## SrMn2CuZn2 (C2/m)
ML-r²SCAN results
electrical resistivity at 300 K: 62 μΩ-cm

## SrCa2AsP (P-3m1), (20-21) surface
ML-r2SCAN+rVV10 results
specific surface energy: 0.79 J/m2